Surrogate-model predictions

{"formula": "P63/mmc Ti2AlN(0001) on I4/m Zr5Te4(100)", "xc": "ML-r²SCAN+rVV10", "work of separation W_sep [J m⁻²]": 2}
{"formula": "Pm-3m YAg(100) on P4/mbm Hf3Ge2(110)", "xc": "ML-r²SCAN+rVV10", "work of separation W_sep [J m⁻²]": 3.4}
{"formula": "HfZrO4 (001) (P-1) [baddeleyite (001)] covered by Sn2S3 (001) (Pnma)", "xc": "ML-r²SCAN+rVV10", "work of separation W_sep [J m⁻²]": 0.6}
{"formula": "Cmcm CaAg(010) on Cmc21 K2S3(110)", "xc": "ML-r²SCAN+rVV10", "remark": "this method failed a lab check: work of separation", "work of separation W_sep [J m⁻²]": 1.1}
{"formula": "LaMg3 (110) (Fm-3m) covered by IrO2 (110) (P42/mnm)", "xc": "ML-r²SCAN+rVV10", "work of separation W_sep [J m⁻²]": 4.6}
{"formula": "Nb3Te (111) (Pm-3n) covered by Ho (0001) (P63/mmc)", "xc": "ML-r²SCAN+rVV10", "work of separation W_sep [J m⁻²]": 3.2}
{"formula": "ZnV2O6 (001) (C2/m) covered by BeS (110) (F-43m)", "xc": "ML-r²SCAN+rVV10", "work of separation W_sep [J m⁻²]": 0.7}
{"formula": "Ru (0001) bonded to fluorite-type BaF2 (110)", "xc": "ML-r²SCAN+rVV10", "remark": "this method failed a lab check: a work of adhesion's change between two substrates", "work of separation W_sep [J m⁻²]": 0.5}
{"formula": "Al3Sc (111) bonded to wolframite-type MgWO4 (010)", "xc": "ML-r²SCAN+rVV10", "remark": "this method failed a lab check: a work of adhesion's change between two substrates", "work of separation W_sep [J m⁻²]": 0.7}
{"formula": "C (111) (Fd-3m) covered by Pt2Te3 (0001) (R-3m)", "xc": "ML-r²SCAN+rVV10", "remark": "this method failed a lab check: work of separation", "work of separation W_sep [J m⁻²]": 2}
{"formula": "HfO2 (001) (P42/nmc) covered by Mn2Au (001) (I4/mmm)", "xc": "ML-r²SCAN+rVV10", "remark": "this method failed a lab check: work of separation", "work of separation W_sep [J m⁻²]": 1.6}
{"formula": "MoTe2 (0001) (P63/mmc) covered by SrAg5 (10-10) (P6/mmm)", "xc": "ML-r²SCAN+rVV10", "remark": "this method failed a lab check: work of separation", "work of separation W_sep [J m⁻²]": 0.9}
{"formula": "CaAl4O7 (100) (C2/c) covered by Bi2TeO6 (110) (Cmce)", "xc": "ML-r²SCAN+rVV10", "work of separation W_sep [J m⁻²]": 2.4}
{"formula": "YAg (111) (Pm-3m) covered by MoSi2 (101) (I4/mmm)", "xc": "ML-r²SCAN+rVV10", "work of separation W_sep [J m⁻²]": 3.2}
{"formula": "MoS2 (0001) (R3m) covered by SrCu2O2 (100) (I41/amd)", "xc": "ML-r²SCAN+rVV10", "work of separation W_sep [J m⁻²]": 0.7}
{"formula": "Co2FeAl (110) (Fm-3m) covered by Co (10-11) (P63/mmc)", "xc": "ML-r²SCAN+rVV10", "work of separation W_sep [J m⁻²]": 4.9}
{"formula": "Nb5Si3 (100) (I4/mcm) covered by Mo5Si3 (110) (I4/mcm)", "xc": "ML-r²SCAN+rVV10", "work of separation W_sep [J m⁻²]": 4.1}
{"formula": "Co2MnSi (111) (Fm-3m) covered by Ta2N (0001) (P-31m)", "xc": "ML-r²SCAN+rVV10", "work of separation W_sep [J m⁻²]": 5.2}
{"formula": "WC (11-20) (P-6m2) covered by Ag (111) (Fm-3m)", "xc": "ML-r²SCAN+rVV10", "work of separation W_sep [J m⁻²]": 2.6}
{"formula": "NiSi2 (111) (Fm-3m) covered by CoPt (100) (P4/mmm)", "xc": "ML-r²SCAN+rVV10", "work of separation W_sep [J m⁻²]": 3.7}
{"formula": "Nb (110) bonded to ZrO2 (110) (polar orthorhombic hafnia type)", "xc": "ML-r²SCAN+rVV10", "remark": "this method failed a lab check: a work of adhesion's change between two substrates", "work of separation W_sep [J m⁻²]": 2.1}
{"formula": "TaN (10-11) (P-62m) covered by MoB2 (10-11) (R-3m)", "xc": "ML-r²SCAN+rVV10", "work of separation W_sep [J m⁻²]": 3.9}
{"formula": "Hf2Ge (101) (I4/mcm) covered by HoHg (111) (Pm-3m)", "xc": "ML-r²SCAN+rVV10", "work of separation W_sep [J m⁻²]": 2.7}
{"formula": "Au (001) bonded to K2NiF4-type Sr2TiO4 (001)", "xc": "ML-r²SCAN+rVV10", "remark": "this method failed a lab check: a work of adhesion's change between two substrates", "work of separation W_sep [J m⁻²]": 0.9}